Approximate values from a learned model:

Q: What does ML-r²SCAN give for Ce2CCuAs2O2 (P-4m2, #115)?
A: The highest phonon frequency is 1121 cm-1.

Task: estimate the ML-r²SCAN result for BeGa2SbTe2As5S (P-1, #2).
Answer: highest phonon frequency 582 cm-1

Q: What does ML-r²SCAN+rVV10 give for Y3C (Immm, #71)?
A: The highest phonon frequency is 420 cm-1.

Task: estimate the ML-r²SCAN+U result for ZnNiF6 (R-3, #148).
Answer: highest phonon frequency 687 cm-1

Task: estimate the ML-r²SCAN result for Gd(SeO3)Li (Pnma, #62).
Answer: highest phonon frequency 788 cm-1

Q: What does ML-r²SCAN give for EuPtS3 (Pnma)?
A: The highest phonon frequency is 359 cm-1.

Task: estimate the ML-r²SCAN+rVV10 result for Li2LaCeSe4 (P2/m, #10).
Answer: highest phonon frequency 286 cm-1

Q: What does ML-r²SCAN give for La3UO6Br3 (P6_3/m, #176)?
A: The highest phonon frequency is 717 cm-1.